Surrogate-model predictions

* Pbam Ti9Se2(010) on F-43m AlAs(110): estimated r²SCAN+rVV10 (remark: this method failed a lab check: work of separation) work per unit area to separate the interface into two free surfaces 1.28 J/m2
* Mg (0001) (P63/mmc)/Li3Sb (110) (Fm-3m) stack: estimated r²SCAN+rVV10 (remark: this method failed a lab check: work of separation) work per unit area to separate the interface into two free surfaces 0.79 J/m2
* Fe3O4 (111) (Fd-3m)/Si3N4 (10-10) (P63/m) stack: estimated r²SCAN+rVV10 (remark: this method failed a lab check: work of separation) work per unit area to separate the interface into two free surfaces 2.92 J/m2
* PtIn2 (111) (Fm-3m)/Ir2Si (100) (Pnma) stack: estimated r²SCAN+rVV10 work per unit area to separate the interface into two free surfaces 2.61 J/m2
* Zn(0001) on Mg-ended MgB2(0001) (aluminium diboride structure): estimated r²SCAN+rVV10 (remark: this method has passed no lab check, and failed one on pairs that react) reversible work per unit area to separate the interface into two free surfaces 1.78 J/m2
* GeS (001) (Pnma)/ScNbO4 (010) (P2/c) stack: estimated r²SCAN+rVV10 work per unit area to separate the interface into two free surfaces 0.37 J/m2
* SrO (100) (Fm-3m)/Sr3BiN (110) (Pm-3m) stack: estimated r²SCAN+rVV10 work per unit area to separate the interface into two free surfaces 0.58 J/m2
* NbSe2 (0001) (P63/mmc)/TiH2 (101) (I4/mmm) stack: estimated r²SCAN+rVV10 work per unit area to separate the interface into two free surfaces 1.18 J/m2
* NbC (100) (Fm-3m)/Ga (111) (Cmce) stack: estimated r²SCAN+rVV10 work per unit area to separate the interface into two free surfaces 1.54 J/m2
* ZnO (10-10) (P63mc)/SrSe (100) (Fm-3m) stack: estimated r²SCAN+rVV10 work per unit area to separate the interface into two free surfaces 0.9 J/m2
* Lu (0001) (P63/mmc)/Co2AlSi2 (0001) (P-3m1) stack: estimated r²SCAN+rVV10 work per unit area to separate the interface into two free surfaces 3.73 J/m2
* Fe(110) on Ta-ended TaB2(0001) (aluminium diboride structure): estimated r²SCAN+rVV10 (remark: this method has passed no lab check, and failed one on pairs that react) reversible work per unit area to separate the interface into two free surfaces 5.12 J/m2